Properties predicted by machine learning for real and hypothetical materials (not simulated directly).

[ML-r²SCAN+rVV10] RbYAs2S6 in C2/c, no. 15 (remark: without LO-TO splitting): ω_max(Γ) = 442 cm⁻¹
[ML-r²SCAN+rVV10] Fe(C4H4N8)(SCN)2·2H2O in P-1, no. 2 (remark: without LO-TO splitting): ω_max(Γ) = 3475 cm⁻¹
[ML-DFT-r2SCAN] Ac4Si2O7S3 in I41/amd (remark: without LO-TO splitting): ω_max(Γ) = 991 cm⁻¹
[ML-r²SCANh] Ba2AgBiHf4O12 in Amm2 (remark: without LO-TO splitting): ω_max(Γ) = 802 cm⁻¹
[ML-DFT-r2SCAN] CaHf3Sn4TeO15 in P-1, no. 2 (remark: without LO-TO splitting): ω_max(Γ) = 780 cm⁻¹
[ML-r²SCANh] Ba2ZnTeO6 in R-3 (remark: without LO-TO splitting): ω_max(Γ) = 727 cm⁻¹
[ML-r²SCAN+rVV10] SbRb in P-1, no. 2 (remark: without LO-TO splitting): ω_max(Γ) = 156 cm⁻¹
[ML-r²SCAN+rVV10] SiAgAsS3 in P-3, no. 147 (remark: without LO-TO splitting): ω_max(Γ) = 595 cm⁻¹
[ML-DFT-r2SCAN] Zr3Sn5O16 in Cmmm, no. 65 (remark: without LO-TO splitting): ω_max(Γ) = 778 cm⁻¹
[ML-r²SCAN+rVV10] CaYAgTeO2 in Cmcm, no. 63 (remark: without LO-TO splitting): ω_max(Γ) = 510 cm⁻¹
[ML-DFT-r2SCAN] Na3FeH7 in C2/m, no. 12 (remark: without LO-TO splitting): ω_max(Γ) = 2038 cm⁻¹
[ML-DFT-r2SCAN] ScGaN2 in Pnma, no. 62 (remark: without LO-TO splitting): ω_max(Γ) = 718 cm⁻¹
[ML-r²SCANh] CaHfTi2O7 in P-1, no. 2 (remark: without LO-TO splitting): ω_max(Γ) = 846 cm⁻¹
[ML-DFT-r2SCAN] CrRh2S4 in C2/m, no. 12 (remark: without LO-TO splitting): ω_max(Γ) = 374 cm⁻¹
[ML-DFT-r2SCAN] Sc3SbO7 in Cmcm (remark: without LO-TO splitting): ω_max(Γ) = 822 cm⁻¹
[ML-DFT-r2SCAN] Cs2Pb(NO3)2Cl2 in I41/amd (remark: without LO-TO splitting): ω_max(Γ) = 1449 cm⁻¹